Surrogate-model predictions

We ran surrogate r²SCAN+rVV10 on ZrTe(112̄0) on top of V₃Si(111) and found that its separation work is 2.76 J m-2. When Sb₂Te(0001) on top of Ti(0001) is calculated with surrogate r²SCAN+rVV10, the separation work is 1.97 J m-2.